We used a machine-learned model to estimate what the named method would give for every value below; these are not calculations or measurements. Some random noise has been added.

In the ML-estimated r2SCAN description of the Na interstitial at the boundary between Ge(110) and a film of Zr5Si3 (Mn5Si3 type) (remark: an idealized interface), the interfacial dopant segregation energy is about -1.4 eV.
If ML-estimated r2SCAN is used for In on a host lattice site at the buried interface of amorphous Ga2O3-covered Si(001) (remark: an idealized interface; a learned potential made the glass), the resulting dopant segregation energy (best interface site relative to the semiconductor interior, negative if the interface is preferred) is -0.2 eV.
The short answer is that the ML-estimated r2SCAN energy of segregation (dopant at the optimal interface site minus dopant in the semiconductor) for La (fcc) on Ge(001) with interstitial Zn at the interface (remark: an idealized interface) is -2.7 eV.
Here the solute segregation energy (energy with the dopant at its preferred interface site less that with it in the semiconductor) for the H interstitial at the junction of YGa2 and Si(001) (remark: an idealized interface) is given by ML-estimated r2SCAN as -1.30 eV.
The segregation energy (dopant energy at the best interface site minus that inside the semiconductor) for C at an interstitial site placed at the Nb3Ge (A15)-on-Ge(111) interface (remark: an idealized interface), according to ML-estimated r2SCAN, is -3.91 eV.
Based on ML-estimated r2SCAN, the segregation energy (best interface site versus semiconductor bulk, negative values favour pile-up) for substitutional C on the Ge site at the junction of amorphous Zr0.8Sc0.2O1.9 and Ge(001) (remark: an idealized interface; a learned potential made the glass) is estimated at about -0.8 eV.
Density functional theory with ML-estimated r2SCAN puts the best-site segregation energy for the ZrW2/Si(111) heterointerface hosting a single Cr interstitial (remark: an idealized interface) at about -1.9 eV.
For the NbB2/Si(110) interface with a substitutional Se atom (remark: an idealized interface), the ML-estimated r2SCAN segregation energy per atom (most stable interface position minus a position inside the semiconductor) is -2.2 eV.
We consider Ni3Ge on Ge(110) with the Zn interstitial at the interface (remark: an idealized interface), for which the ML-estimated r2SCAN interface segregation energy is -2.6 eV.
With the ML-estimated r2SCAN functional, the interfacial dopant segregation energy for interstitial Ru at the plane of contact between amorphous Al0.6Nd0.4O1.5 and Si(001) (remark: an idealized interface; a learned potential made the glass) works out to about -0.13 eV.
For the segregation energy per atom (most stable interface position minus a position inside the semiconductor) for the PdGe/Ge(111) interface with the H interstitial (remark: an idealized interface), the ML-estimated r2SCAN value is -1.3 eV.
If ML-estimated r2SCAN is used for Se on a host lattice site where Sb meets Si(111) (remark: an idealized interface), the resulting segregation energy per atom (most stable interface position minus a position inside the semiconductor) is -1.76 eV.
The table lists the ML-estimated r2SCAN interfacial segregation energy for B at a site normally held by Si at the buried interface of AuCu (relaxed from COD 9004223)-covered Si(001) (remark: an idealized interface) as -0.8 eV.
Our ML-estimated r2SCAN estimate of the bulk-to-interface transfer energy (dopant energy at the best interface site minus that in the semiconductor) for S on a host lattice site at the plane of contact between ErAu and Si(111) (remark: an idealized interface) is -2.4 eV.
Our ML-estimated r2SCAN estimate of the interface segregation energy (lowest-energy interface site minus semiconductor bulk site) for the Sb-on-Si substitution in the interfacial region of Be5Au (relaxed from COD 1510596)/Si(001) (remark: an idealized interface) is about -0.9 eV.
